# Machine-learning estimates for known or invented materials (not calculations)

Task: estimate the ML-DFT-r2SCAN result for Ca$_{3}$Co on a-ZrO$_{2}$, with 4.5 O/nm² at the interface (remark: a learned potential made the glass).
Answer: unrelaxed interfacial separation energy per unit area 3.35 J m⁻²

Q: What does ML-HSE06 + spin-orbit coupling give for In0.375Ga0.625As0.0625Sb0.9375/Al0.5625Ga0.4375As0.25Sb0.75 on In0.125Al0.875Sb(001) (remark: this method failed a lab check)?
A: The conduction-band offset (second layer minus the first layer) is 0.46 eV.

Q: What does ML-r²SCAN+rVV10 give for amorphous Al$_{0.42}$Zr$_{0.34}$Si$_{0.24}$O$_{x}$ (remark: a learned potential made the glass)?
A: The tensile modulus is 118 GPa.

Q: What does an ML model of a learned potential give for amorphous Sb$_{0.47}$As$_{0.44}$S$_{0.09}$?
A: The ρ$_{mass}$ is 5.43 g/cc.

Task: estimate the ML-DFT-r2SCAN result for crystalline Mo$_{3}$TaC$_{4}$ on a-Al$_{2}$O$_{3}$, with 4.5 O/nm² at the interface (remark: a learned potential made the glass; this method failed a lab check).
Answer: metal gate effective work function 4.39 eV

Task: estimate the ML-DFT-r2SCAN result for a dilute Ge impurity in bct In.
Answer: enthalpy of solution from the pure element 0.75 eV

Q: What does ML-DFT-r2SCAN give for Ge6 Nb8 Pd9 S14 Ti2 (space group P$\bar{1}$, no. 2)?
A: The orientation-averaged linear expansion coefficient α(300 K) is 9.2 10⁻⁶/K.

Q: What does ML-r²SCAN with HSE06 band edges give for S$_\text{P}$ in Ba1 O1 P1 Y1 (space group R$\bar{3}$m, no. 166) (in the growth that favours it most) (remark: further charges may be stable)?
A: The defect formation energy E^f for a mid-gap Fermi level is -0.31 eV.

Task: estimate the ML-RPBE result for the (112) surface of TaFeB2 (space group Pnma).
Answer: O adsorption energy (RPBE) -1.26 eV

Task: estimate the ML-DFT-r2SCAN result for Ba4 O16 Sn1 V4 (space group P3$_{1}$, no. 144) (remark: without LO-TO splitting).
Answer: maximum zone-center phonon frequency (no LO-TO splitting) 933 cm⁻¹

Task: estimate the ML-r²SCAN+rVV10 result for amorphous Fe46La44Al10 oxide (remark: a learned potential made the glass).
Answer: tensile modulus 86 GPa

Task: estimate the ML-DFT-r2SCAN result for amorphous Sr74Ni26 oxynitride with 14% N (remark: a learned potential made the glass).
Answer: static dielectric constant 14.0

Q: What does ML-r²SCAN+rVV10 with HSE06 band edges give for the CaTiO$_{3}$(100) (Pnma)/MgAl$_{2}$C$_{2}$(0001) (P$\bar{3}$m1) heterojunction?
A: The valence-band offset (film minus the substrate) is -3.50 eV.

Q: What does ML-HSE06 + spin-orbit coupling give for the Hg$_{0.375}$Cd$_{0.625}$S$_{0.3125}$Se$_{0.6875}$/Ga$_{0.1875}$Al$_{0.8125}$Sb heterojunction, coherently strained to (001)-oriented InP (remark: this method failed a lab check)?
A: The conduction-band offset (second layer minus the first layer) is 1.29 eV.

Q: What does ML-r²SCAN+rVV10 with HSE06 band edges give for the NaBr(100) (Fm$\bar{3}$m)/Li$_{2}$S(111) (Fm$\bar{3}$m) heterojunction?
A: The valence-band offset (film minus the substrate) is -1.39 eV.

Task: estimate the ML-DFT-r2SCAN result for a dilute Sb impurity in W (space group Im$\bar{3}$m, no. 229).
Answer: enthalpy of solution from the pure element 2.21 eV

Q: What does ML-r²SCAN+rVV10 give for F-43m ZnTe(110) on I4/mmm Ca4P2O(001) (remark: this method failed a lab check)?
A: The interface separation energy is 0.55 J m⁻².

Q: What does ML-r²SCANh give for Ba1 Cd1 O8 Y4 (space group P$\bar{3}$1m, no. 162) (remark: without LO-TO splitting)?
A: The maximum zone-center phonon frequency (no LO-TO splitting) is 611 cm⁻¹.

Q: What does ML-r²SCAN+rVV10 give for monolayer GaTe on ZrSiTe?
A: The unrelaxed separation energy per unit area is 0.24 J m⁻².

Task: estimate the ML-r²SCAN+rVV10 result for amorphous In$_{0.66}$Sn$_{0.19}$Ta$_{0.15}$O$_{x}$ (remark: a learned potential made the glass).
Answer: mass density ρ$_{m}$ 7.10 g/cc

Q: What does ML-DFT-r2SCAN give for Pd5AgGe2 (space group Immm)?
A: The shear modulus G is 41.8 GPa.

Q: What does an ML model of the study of a defect (r²SCAN, against HSE06's band edges, with one trapped carrier's self-interaction removed) give for Rh$_\text{Ga}$ in Al1 Ga7 O24 Tm8 (space group P$\bar{1}$, no. 2) (remark: further charges may be stable)?
A: The defect formation energy (DFE) with E$_{F}$ at the center of the band gap, under defect-favoring growth conditions is 0.27 eV.

Q: What does ML-r²SCAN with HSE06's shift give for amorphous Hf63Al27Si6La4 oxide (remark: a learned potential made the glass; this method failed a lab check)?
A: The predicted optical band gap E$_{g}$ from the Tauc plot is 5.69 eV.

Task: estimate the ML-DFT-r2SCAN result for Lu1 O19 Ta7 (space group P$\bar{4}$m2, no. 115) (at 300 K).
Answer: κ$_{lat}$ without phonon-isotope scattering 2.64 W/(m K)

Q: What does ML-DFT-r2SCAN give for a pair of N_Cs and Cs_N antisite defects in Cs1 N2 O2 Sc3 (space group P2$_{1}$/m, no. 11) (charge: 0)?
A: The antisite pair formation energy (nearby sites) is 5.40 eV.

Task: estimate the ML-DFT-r2SCAN result for amorphous Y$_{0.54}$B$_{0.28}$Ti$_{0.18}$O$_{x}$ (remark: a learned potential made the glass).
Answer: static dielectric constant 16.0

Q: What does ML-r²SCAN+rVV10 give for P63mc ZnO(10-10) on Pnma BaSi2O5(100) (remark: this method failed a lab check)?
A: The interface separation energy is 0.86 J m⁻².

Q: What does ML-r²SCAN+rVV10 give for the (100) facet of Ag2 Au1 Te4 V1 (space group P$\bar{4}$2m, no. 111)?
A: The surface formation energy is 0.40 J m⁻².

Q: What does an ML model of a learned potential give for amorphous Sb$_{0.63}$As$_{0.26}$S$_{0.11}$?
A: The ρ$_{mass}$ is 5.60 g/cc.

Q: What does ML-DFT-r2SCAN give for Ag1 Sb2 Zr1 (space group Pmmn, no. 59)?
A: The formation enthalpy is -0.40 eV/atom.

Task: estimate the ML-r²SCAN+rVV10 with HSE06 band edges result for V$_\text{Zn}$ in Ca2 Cd1 Te4 Zn1 (space group I$\bar{4}$2m, no. 121) (in the growth that favours it most) (remark: further charges may be stable).
Answer: defect formation energy E^f for a mid-gap Fermi level 1.11 eV

Q: What does ML-r²SCAN+rVV10 with HSE06 band edges give for C$_\text{As}$ in Al1 As1 Cu2 Te4 (space group I$\bar{4}$, no. 82) (remark: further charges may be stable)?
A: The ε(0/-) − E$_{v}$ is 0.00 eV.